# Surrogate-model predictions for real and hypothetical materials

Zr2CrBa3O9 (C2/m, #12) by ML-r²SCAN+U => largest site-resolved magnetic moment 1.69 Bohr magnetons
Sn3Au4MgBa2 (P-4m2, #115) by ML-r2SCAN => imaginary part of the relative permittivity at 633 nm 19.6